compound  space group  case  functional  result
hexagonal Hf2MnCa3O9  P6_3mc, #186  for T = 300 K  ML-r2SCAN+U  isotopically pure lattice thermal conductivity 3.21 W m⁻¹ K⁻¹
triclinic CoSi6O13  P-1, #2  for T = 300 K  ML-r2SCAN+U  isotopically pure lattice thermal conductivity 2.55 W m⁻¹ K⁻¹
triclinic V2Ba2TeO9  P-1, #2  for T = 300 K  ML-DFT (r2SCAN)  isotopically pure lattice thermal conductivity 1.13 W m⁻¹ K⁻¹
monoclinic Nb2SiTe4  P2_1/c, #14  temperature: 300  ML-r2SCAN+rVV10  κ_L (avg., isotopically pure, 300 K, r2SCAN-BTE) 12.8 W m⁻¹ K⁻¹
cubic Zn8TeS7  F-43m, #216  for T = 300 K  ML-DFT (r2SCAN)  isotopically pure lattice thermal conductivity 17.4 W m⁻¹ K⁻¹
low-temperature 4H-MnSrO3  -  for T = 300 K  ML-r2SCAN+U  isotopically pure lattice thermal conductivity 3.04 W m⁻¹ K⁻¹
orthorhombic CuLi2O2  Immm, #71  for T = 300 K  ML-DFT (r2SCAN)  isotopically pure lattice thermal conductivity 24.6 W m⁻¹ K⁻¹
CsDyZnTe3  Cmcm  -  ML-r2SCAN+rVV10  κ_L (avg., isotopically pure, 300 K, r2SCAN-BTE) 1.13 W m⁻¹ K⁻¹
monoclinic SnGeSeO  P2_1/m, #11  -  ML-r2SCAN+rVV10  κ_L (avg., isotopically pure, 300 K, r2SCAN-BTE) 3.05 W m⁻¹ K⁻¹
trigonal HfLaSbO6  P312, #149  -  ML-DFT (r2SCAN)  κ_L (avg., isotopically pure, 300 K, r2SCAN-BTE) 6.1 W m⁻¹ K⁻¹
orthorhombic Na2B2Se5  Cmcm, #63  for T = 300 K  ML-DFT (r2SCAN)  isotopically pure lattice thermal conductivity 0.46 W m⁻¹ K⁻¹
tetragonal Mg5OSe4  I-4m2, #119  -  ML-DFT (r2SCAN)  κ_L (avg., isotopically pure, 300 K, r2SCAN-BTE) 8.6 W m⁻¹ K⁻¹
InNb3O6  P21  at 300 K  ML-DFT (r2SCAN)  isotopically pure lattice thermal conductivity 4.9 W m⁻¹ K⁻¹
Te3PtPb2O12  C2/m  at 300 K  ML-DFT (r2SCAN)  isotopically pure lattice thermal conductivity 2.80 W m⁻¹ K⁻¹
orthorhombic HfCs2S3  Cmcm, #63  -  ML-r2SCAN+rVV10  κ_L (avg., isotopically pure, 300 K, r2SCAN-BTE) 0.81 W m⁻¹ K⁻¹
orthorhombic InCaON  Pca2_1, #29  -  ML-DFT (r2SCAN)  κ_L (avg., isotopically pure, 300 K, r2SCAN-BTE) 14.4 W m⁻¹ K⁻¹